Machine-learning estimates, not calculations

We ran ML-r2SCAN+rVV10 on tetragonal Ta3B2(100) deposited on trigonal BaMg2As2(10-11) (remark: this method failed a lab check: work of separation) and found that its ideal work of separation (W_sep) is 1.51 J m-2. When face-centered cubic Rh(100) deposited on tetragonal AgAlS2(103) is calculated with ML-r2SCAN+rVV10 (remark: this method failed a lab check: work of separation), the ideal work of separation (W_sep) is 2.55 J m-2. We ran ML-r2SCAN+rVV10 on Pm-3m RbCaF3(100) on Fm-3m SrO(100) and found that its ideal work of separation (W_sep) is 0.68 J m-2. We ran ML-r2SCAN+rVV10 on cubic ZnS(110) deposited on tetragonal SrTiN2(001) and found that its ideal work of separation (W_sep) is 0.58 J m-2. When hexagonal YGa2(0001) deposited on monoclinic Nb2Se3(10-1) is calculated with ML-r2SCAN+rVV10, the ideal work of separation (W_sep) is 2.08 J m-2. We ran ML-r2SCAN+rVV10 on cubic ScAl3(110) deposited on hexagonal Mn5Ge3(10-10) and found that its ideal work of separation (W_sep) is 2.56 J m-2. When ε-GaSe(0001) deposited on orthorhombic BaPdS2(010) is calculated with ML-r2SCAN+rVV10, the ideal work of separation (W_sep) is 0.35 J m-2. We ran ML-r2SCAN+rVV10 on Pm-3m LaZn(110) on P4/mmm MnIr(101) and found that its ideal work of separation (W_sep) is 3.01 J m-2. When rhombohedral KDyS2(10-14) deposited on cubic Ge(110) is calculated with ML-r2SCAN+rVV10, the ideal work of separation (W_sep) is 0.62 J m-2. We ran ML-r2SCAN+rVV10 on inverse perovskite Ti3InN(100) deposited on cubic ZnTe(110) (remark: this method failed a lab check: work of separation) and found that its ideal work of separation (W_sep) is 1.5 J m-2. When I4/mcm V5Si3(110) on Pm-3m LaMg(110) is calculated with ML-r2SCAN+rVV10, the ideal work of separation (W_sep) is 2.84 J m-2. We ran ML-r2SCAN+rVV10 on t-ZrO2(001) deposited on tetragonal CuInSe2(101) and found that its ideal work of separation (W_sep) is 0.53 J m-2.